Estimated by a model fitted to DFT

anatase TiO2 (I41/amd, #141), diffusion of the As_Ti-V_Ti complex, triply negative by estimated r²SCAN → migration barrier 2.57 eV
monoclinic ZrO2 (P21/c, #14), vanadium diffusing interstitially, singly positive by ML-estimated r²SCAN → migration barrier 2.56 eV
monoclinic HfO2 (P21/c, #14), Ru diffusing interstitially, doubly positive by estimated r²SCAN → migration barrier 3.62 eV
zincblende ZnSe (F-43m, #216), diffusion of the Br_Se-V_Se complex, singly negative by ML-estimated HSE → migration barrier 2.49 eV